Estimates, from a fitted model

For each compound: ML-estimated incompressibility [GPa]; ML-estimated melting point [kelvins]; ML-estimated thermal conductivity [W/(cm K)]
Ca3H4P2O10, 66 1200 0.0214
Zr0.27Sc0.5F3.73, 32 680 0.0250
Zr0.08Hf0.92C0.82, 220 3500 0.295
Sr(FeP3)4, 150 1500 0.090
HfMgAu, 110 1500 0.187
CaNi2As2O8, 90 1600 0.0304
Ca3N8, 49 920 0.0426
Li18HoVTe3O22, 90 1400 0.0217
Ba2HfS2O6, 72 1600 0.0194
Co3Mo3As, 260 1600 0.0323
Ce4Fe2O, 50 1000 0.0126
Ti2GaO, 170 1800 0.165
Sr4Si5NiN10, 130 2000 0.0427
V3Ir0.02Au0.98, 190 1800 0.078
KTbS1.5Se0.5, 45 1800 0.0265
ordered GeSe0.8S0.2, 37 860 0.0137